Surrogate-model predictions

Formula, Space group, System, Method, Result
alpha-Al2O3, R-3c, first-neighbour pair formed by Si occupying one Al site and interstitial Co, ML-estimated HSE06, defect-pair binding energy for Si_Al(+1) + Co_i(+1) → Si_Al–Co_i(+2) -0.26 eV
"crystalline InGaZnO4, with Ga and Zn ordered in rows", -, B in place of one Zn atom paired with Mg in place of one Zn atom, ML-predicted HSE06, E_B (neutral) 0.08 eV
zircon-type ZrSiO4, -, complex of Hf on the Si site and Y substituting for Si, ML-estimated HSE06, binding energy (attraction positive) for Hf_Si(0) + Y_Si(0) → Hf_Si–Y_Si(0) 0.14 eV
fluorite CeO2, -, Nb_Ce-C_i pair, surrogate HSE06, fixed-charge binding energy for Nb_Ce(+1) + C_i(-1) → Nb_Ce–C_i(0) 1.43 eV
HfO2, Pca21, complex of Na at a Hf site and a Na atom at an interstitial site, estimated HSE06, binding energy associated with Na_Hf(-3) + Na_i(+1) → Na_Hf–Na_i(-2) 1.15 eV
sinoite (Si2N2O), -, S_O substitutional defect and S at a site normally held by N on neighbouring sites, ML-estimated HSE06, binding energy for S_N(+1) + S_O(+1) → S_N–S_O(+2) -0.38 eV
rutile GeO2, P42/mnm, Be_Ge-Si_O complex, surrogate HSE06, association energy for Be_Ge(-2) + Si_O(+1) → Be_Ge–Si_O(-1) 1.91 eV
rock-salt MgO, -, nearest-neighbor pair of a Cu_i interstitial and carbon in place of one magnesium atom, ML-predicted HSE06, "binding energy, neutral complex from neutral partners 3.33 eV"
4H-SiC, -, Ga on C's site next to I on Si's site, ML-estimated HSE06, binding energy with pair and constituents neutral 2.77 eV
zinc-blende SiGe, -, "P at a Si site beside F replacing a Si atom, an ordered alloy", ML-predicted HSE06, binding energy of the neutral pair 1.13 eV
bixbyite Y2O3, -, As in place of one O atom next to B in place of one Y atom, surrogate HSE06, binding energy of the complex formed via As_O(+1) + B_Y(0) → As_O–B_Y(+1) 2.28 eV
diamond, -, interstitial N atom as a nearest neighbour of substitutional Ag on the C site, ML-HSE06, binding energy of the complex formed via Ag_C(-2) + N_i(0) → Ag_C–N_i(-2) 2.97 eV
cubic Sc2O3, -, Se-on-O substitution directly beside one Ni atom in an interstitial position, estimated HSE06, binding energy evaluated at the conduction band's bottom 0.72 eV
HfZrO4, Pc, "Li on Zr's site next to Sr on Zr's site, an ordered alloy", surrogate HSE06, binding energy at E_F = the host's own trapped hole's level 0.8 eV
rutile TiO2, -, Cl_O-Zn_Ti pair, estimated HSE06, binding energy of the +3 complex 0.99 eV
wurtzite GaN, -, "Ga_i interstitial next to an extra, interstitial Ga atom", ML-predicted HSE06, "complex binding energy, Ga_i(+1) + Ga_i(+1) → Ga_i–Ga_i(+2) 0.58 eV"
monoclinic ZrO2, P21/c, complex of P replacing a Zr atom and a Si_Zr substitution, ML-estimated HSE06, fixed-charge binding energy (q = +2) 0.85 eV
fluorite CaF2, -, substitutional Na on the Ca site as a nearest neighbour of the C-on-Ca substitution, ML-estimated HSE06, "complex binding energy, C_Ca(-2) + Na_Ca(-1) → C_Ca–Na_Ca(-3) -0.39 eV"
β-Ga2O3, -, "Zn replacing a Ga atom next to an extra, interstitial O atom", ML-HSE06, binding energy in the neutral charge state 1.29 eV
zinc-blende ZnS, -, complex of an extra Cu atom between lattice sites and substitutional Ti on the Zn site at nearest-neighbour separation, ML-HSE06, "complex binding energy, Ti_Zn(0) + Cu_i(+1) → Ti_Zn–Cu_i(+1) 0.5 eV"
wurtzite AlN, -, nearest-neighbor pair of a tin atom occupying an aluminum site and a germanium atom occupying an aluminum site, ML-estimated HSE06, binding energy (positive if they attract) (Ge_Al(-1) + Sn_Al(-1) → Ge_Al–Sn_Al(-2)) 0.37 eV
c-In2O3, -, nearest-neighbour configuration of one Cu atom in place of a host In atom and the H_i defect, ML-predicted HSE06, defect-pair binding energy for Cu_In(-1) + H_i(+1) → Cu_In–H_i(0) 1.02 eV
wurtzite ZnO, -, nearest-neighbour pair of one Cu atom in place of a host Zn atom and a single C atom replacing O, surrogate HSE06, energy gain upon C_O(+4) + Cu_Zn(0) → C_O–Cu_Zn(+4) 1.22 eV
zinc-blende ZnTe, -, one In atom in place of a host Zn atom paired with one Mg atom in place of a host Zn atom at nearest-neighbour distance, ML-estimated HSE06, binding energy (positive if they attract) (between neutral defects) 0.07 eV